Surrogate-model predictions

{"formula": "YSe(100) [Fm-3m] deposited on Ta5B6(010) [Cmmm]", "xc": "ML-estimated r2SCAN+rVV10", "work of separation [J/m²]": 2.56}
{"formula": "TlCl(100) [Pm-3m] deposited on SrTiO3(100) [Pm-3m]", "xc": "ML-estimated r2SCAN+rVV10", "work of separation [J/m²]": 0.57}
{"formula": "Pm-3m YAg(110) on P42/mnm IrO2(100)", "xc": "ML-estimated r2SCAN+rVV10", "work of separation [J/m²]": 4.51}
{"formula": "Re(0001) [P6_3/mmc] deposited on ScPd3(111) [Pm-3m]", "xc": "ML-estimated r2SCAN+rVV10", "work of separation [J/m²]": 4.5}
{"formula": "P42/mnm IrO2(110) on Cmcm ScGe(111)", "xc": "ML-estimated r2SCAN+rVV10", "work of separation [J/m²]": 3.66}
{"formula": "TiSi2(010) [Cmcm] deposited on K2S(110) [Fm-3m]", "xc": "ML-estimated r2SCAN+rVV10", "remark": "this method failed a lab check: work of separation", "work of separation [J/m²]": 0.73}
{"formula": "Ce(001) bonded to TiAl-terminated antiperovskite-type Ti3AlN(001)", "xc": "ML-estimated r2SCAN+rVV10", "remark": "this method has passed no lab check, and failed one on pairs that react", "work of separation [J/m²]": 2.37}
{"formula": "PdCoO2(0001) [R-3m] deposited on Cs2ZrCl6(110) [Fm-3m]", "xc": "ML-estimated r2SCAN+rVV10", "remark": "this method failed a lab check: work of separation", "work of separation [J/m²]": 0.77}